Rough figures, taken from calculations and perturbed at random

We ran approximate HSE06 on B on C's site next to interstitial C in C (Fd-3m) and found that its transition level above valence band (+1/0) is 0.8 eV.
When Zr(Si)–Mg(Si) in α-quartz O2Si is calculated with approximate HSE06 (remark: Mg_Si–Zr_Si(0) has rearranged away from the named sites; the host may rearrange around Mg_Si–Zr_Si(0)), the transition level above valence band (0/-2) is 4.22 eV.
When La(Al)–Ge(Al) in α-Al2O3 is calculated with approximate HSE06, the transition level above valence band (+3/+2) is 0.36 eV.
We ran approximate HSE06 on Va(As)–Si(As) in AsGa and found that its transition level above valence band (+2/0) is 0.14 eV.
When Va(Zr)–Ta(Hf) in ordered Hf0.5Zr0.5O2 (Pc) (long-range-ordered alloy) is calculated with approximate HSE06 (remark: Ta_Hf–v_Zr(+1) can rearrange into a lower defect; the host may rearrange around Ta_Hf–v_Zr(+1); the host may rearrange around Ta_Hf–v_Zr(0); Ta_Hf–v_Zr can rearrange into a lower defect), the transition level above valence band (+1/0) is 1.51 eV.
We ran approximate HSE06 on Re(W)–P(Se) in 2H-Se2W (P63/mmc) (remark: at or just beyond a band edge in HSE06) and found that its transition level above valence band (0/-1) is 1.16 eV.
When a defect pair of a substitutional vanadium impurity at the Si site and a substitutional Ga impurity at the Si site in 4H-CSi is calculated with approximate HSE06, the transition level above valence band (-1/-2) is 2.66 eV.
When Va(O)–Li(Be) in bromellite (BeO) is calculated with approximate HSE06 (remark: Li_Be–v_O(-3) is lower with its parts further apart; some electrons of Li_Be–v_O(-4) may be the host's own; Li_Be–v_O(-4) has rearranged away from the named sites; Li_Be–v_O(-4) may not be converged), the transition level above valence band (-3/-4) is 9.46 eV.
When a Va(Mo) center in 2H-MoS2 is calculated with approximate HSE06, the transition level above valence band (-1/-2) is 1.23 eV.
When Sn(Ga)–Ca(Ga) in GaN is calculated with approximate HSE06, the transition level above valence band (+1/0) is -0.2 eV.
We ran approximate HSE06 on Va(Zn)–Ag(Zn) in OZn and found that its transition level above valence band (-1/-2) is 1.2 eV.
When N on O's site next to a vacancy of O in cubic Y2O3 (Ia-3) is calculated with approximate HSE06 (remark: N_O–v_O(+5) may not be converged), the transition level above valence band (+5/+4) is 0.09 eV.
When N(O)–F(O) in anatase O2Ti is calculated with approximate HSE06 (remark: F_O–N_O(+6) has rearranged away from the named sites; F_O–N_O(+6) may not be converged), the transition level above valence band (+6/0) is 2.55 eV.
When Mg(Si)–C(N) in β-N4Si3 is calculated with approximate HSE06 (remark: C_N–Mg_Si can rearrange into a lower defect), the transition level above valence band (+1/0) is 0.72 eV.
When O(i)–Si(La) in A-type La2O3 is calculated with approximate HSE06, the transition level above valence band (+1/-1) is 1.4 eV.
We ran approximate HSE06 on H(i)–Li(Ga) in β-Ga2O3 (C2/m) (remark: the host may rearrange around Li_Ga–H_i(+2)) and found that its transition level above valence band (+2/+1) is 0.43 eV.
We ran approximate HSE06 on N(O)–Al(Ge) in quartz-type GeO2 (remark: Al_Ge–N_O(+2) has rearranged away from the named sites; the host may rearrange around Al_Ge–N_O(+2)) and found that its transition level above valence band (+2/+1) is 1.25 eV.
When Zn(Si)–Ge(Si) in Si is calculated with approximate HSE06, the transition level above valence band (0/-1) is 0.69 eV.
When H(i)–Si(Ge) in Ge is calculated with approximate HSE06, the transition level above valence band (+1/-1) is 0.67 eV.
When a vacancy of Mg next to interstitial H in MgO (Fm-3m) is calculated with approximate HSE06, the transition level above valence band (+1/0) is 0.52 eV.
When Nb(Zr)–Cl(O) in baddeleyite (O2Zr) is calculated with approximate HSE06, the transition level above valence band (0/-1) is 4.67 eV.
When F on O's site next to Y on Hf's site in HfO2 (Pca21) is calculated with approximate HSE06, the transition level above valence band (+1/0) is 0.45 eV.
When N on O's site next to Ta on Sn's site in rutile SnO2 (P42/mnm) is calculated with approximate HSE06 (remark: N_O–Ta_Sn(+6) may not be converged; the host may rearrange around N_O–Ta_Sn(+6)), the transition level above valence band (+6/+1) is 1.45 eV.
We ran approximate HSE06 on O(i)–Hf(In) in GaInO4Zn (P2/m) (long-range-ordered alloy) and found that its transition level above valence band (+2/+1) is 0.63 eV.
When Ca on Al's site next to a vacancy of Al in wurtzite AlN (P63mc) is calculated with approximate HSE06 (remark: the host may rearrange around Ca_Al–v_Al(-1); Ca_Al–v_Al can rearrange into a lower defect), the transition level above valence band (-1/-2) is 2.41 eV.
When Zn(Cu)–Zn(Cu) in Cu2O (Pn-3m) is calculated with approximate HSE06 (remark: the host may rearrange around Zn_Cu–Zn_Cu(-1)), the transition level above valence band (0/-1) is 1.74 eV.
When C(N)–C(N) in h-BN is calculated with approximate HSE06, the transition level above valence band (+1/0) is 0.5 eV.
We ran approximate HSE06 on Na on Sr's site next to a vacancy of Sr in tetragonal SrTiO3 (I4/mcm) (remark: sensitive to the host's soft mode; the perfect host can distort, which the reference lacks; the host may rearrange around Na_Sr–v_Sr(0)) and found that its transition level above valence band (0/-3) is 0.58 eV.
We ran approximate HSE06 on N on O's site in Si2N2O (Cmc21) and found that its transition level above valence band (0/-1) is 1.98 eV.
When O(i)–P(Ge) in zinc-blende Si0.5Ge0.5 (F-43m) (long-range-ordered alloy) is calculated with approximate HSE06, the transition level above valence band (+1/-1) is 0.78 eV.